Surrogate-model predictions

compound; space group; case; method; remark; result
HfZrO4; Pc; Li_Zr-K_i complex, an ordered alloy; estimated HSE06; shallow levels aren't counted; position of the +1/0 level above the VBM 0.86 eV
4H-SiC; -; complex of magnesium substituting for silicon and an extra, interstitial nitrogen atom; ML-predicted HSE06; shallow levels aren't counted; E(-1/-2) − E_VBM 2.43 eV
α-quartz SiO2; P3221; extra Li atom between lattice sites adjacent to H at an interstitial site; ML-predicted HSE06; shallow levels aren't counted; ε(+2/0) above the valence band maximum 3.59 eV
bulk 2H-MoS2; -; Mn occupying one Mo site in the first coordination shell of the As_Mo substitutional defect; ML-estimated HSE06; shallow levels aren't counted; location of ε(0/-1) above the valence band edge 0.82 eV
sinoite (Si2N2O); -; In_Si substitutional defect adjacent to a vacancy on the O sublattice; surrogate HSE06; shallow levels aren't counted; -1/-2 level relative to the VBM 6.49 eV
monoclinic HfO2; -; Lu_Hf-O_i pair; ML-predicted HSE06; shallow levels aren't counted; transition level above valence band (0/-1) 1.22 eV
zinc-blende GaP; -; Fe substituting for Ga paired with the V_Ga defect at nearest-neighbour distance; surrogate HSE06; shallow levels aren't counted; transition level above valence band (-1/-2) 0.85 eV
wurtzite AlN; P63mc; complex of a Sc atom occupying an Al site and Si in place of one N atom; ML-HSE06; shallow levels aren't counted; transition level above valence band (0/-1) 2.74 eV
zinc-blende ZnS; -; 1NN complex of the F_i defect with Na at a site normally held by Zn; ML-predicted HSE06; shallow levels aren't counted; transition level above valence band (-1/-2) 1.13 eV
cubic Y2O3; Ia-3; Ga on Y's site next to interstitial Be; ML-estimated HSE06; shallow levels aren't counted; ε(0/-2) referenced to the valence band edge 5.16 eV
β-Si3N4; -; Nb on Si's site next to S on N's site; ML-estimated HSE06; shallow levels aren't counted; ε(-2/-3) referenced to the valence band edge 5.77 eV
c-In2O3; -; Ca on In's site next to interstitial Cr; surrogate HSE06; shallow levels aren't counted; energy of the +3/+2 transition above the valence band top 0.08 eV
sapphire (Al2O3); -; Sr on the Al sublattice directly beside an empty O lattice site; estimated HSE06; shallow levels aren't counted; position of the -1/-2 level above the VBM 7.96 eV
rutile TiO2; P42/mnm; Ca on Ti's site next to I on O's site; surrogate HSE06; shallow levels aren't counted; transition level above valence band (+4/+3) 0.39 eV
diamond; -; 1NN complex of Sb on the C sublattice with Cl substituting for C; ML-predicted HSE06; shallow levels aren't counted; +2/+1 charge-state transition energy above the VBM 1.84 eV
silicon; -; 1NN complex of one P atom in place of a host Si atom with the Mn_i defect; ML-predicted HSE06; shallow levels aren't counted; ε(+1/0) referenced to the valence band edge 0.87 eV